Estimates, from a fitted model

For each compound: ML-estimated band gap [electronvolts]; ML-estimated heat conductivity [W/(m K)]; ML-estimated highest phonon frequency [cm-1]; ML-estimated bulk modulus [gigapascals]; ML-estimated melting temperature [K]
gallium tin telluride (Ga$_{4}$SnTe$_{7}$) is 1.23 1.0 240 27.4 970
thallium yttrium sulfide (TlYS$_{2}$) (Fm$\bar{3}$m, no. 225) is 2.08 1.4 270 48.3 1579
CsGdSi$_{0.9}$Ba$_{0.1}$S$_{4}$ is 3.84 0.9 550 27.9 1440
Ca$_{2}$Ba(BSe$_{3}$)$_{2}$ is 2.69 1.0 790 32.1 1165
thallium praseodymium samarium sulfide (TlPr$_{0.02}$Sm$_{0.98}$S$_{2}$) is 2.03 1.1 250 45.5 1546
KBTe$_{2}$ is 1.96 1.8 800 15.2 811
Ba$_{4.95}$Sr$_{2}$Ca$_{0.05}$Bi$_{4}$O$_{2}$ is 0.44 0.71 270 36.4 1510
magnesium phosphide (Mg$_{3}$P) is 1.19 20 310 48.3 1190
copper silver bismuth sulfide (Cu$_{0.03}$Ag$_{0.97}$BiS$_{2}$) is 0.96 0.32 280 52 998
scandium indium oxide (Sc$_{1.6}$In$_{0.4}$O$_{3}$) is 5.27 8 680 184 2467
ErHSeO$_{5}$ is 4.93 1.9 1800 78 1065
neodymium lanthanum vanadium oxide (Nd$_{0.92}$La$_{0.08}$VO$_{4}$) is 3.52 5.9 880 112 1966
YLu0.9Yb0.1O3 is 4.92 3.7 660 159 2524
K3RbSn3Se8 is 2.10 0.63 260 15.6 859
potassium tantalum sulfide (K$_{7}$TaS$_{6}$) is 2.91 1.0 400 20.1 1140
lead tin selenide (Pb$_{0.4}$Sn$_{0.6}$Se) is 0.20 1.0 66 51 1145
RbBi$_{0.1}$Sb$_{0.9}$Te$_{2}$ is 0.44 0.50 160 22.6 895
Ag$_{2}$CdSiTe$_{4}$ is 1.43 0.57 350 42.0 984
lanthanum scandium hydride (La$_{0.8}$Sc$_{0.2}$H$_{3}$) is 2.00 3.5 1600 69 1281
thallium gallium selenide (Tl$_{5}$GaSe$_{4}$) is 1.01 0.40 220 22.2 819
Na$_{0.94}$Li$_{0.06}$PO$_{3}$ (P2$_{1}$/c, no. 14) is 7.18 1.8 1200 40.0 961
BaCs$_{4}$(BO$_{3}$)$_{2}$ is 4.31 0.8 1200 35.3 1181
Sr10Li2GeP6S28 is 2.99 1.0 630 39.5 1218
Ag4SnBr6 is 2.50 0.22 150 23.4 596